Estimates for ideal, clean interfaces

We ran ML-estimated r²SCAN+rVV10 on a rhombohedral Bi (01-12)/monoclinic La2SiO5 (010) stack (remark: this method failed a lab check: work of separation) and found that its work of separation is 0.47 J/m^2.
When a cubic TiIr3 (100)/orthorhombic Sr2Sn (001) stack is calculated with ML-estimated r²SCAN+rVV10 (remark: this method failed a lab check: work of separation), the work of separation is 2.73 J/m^2.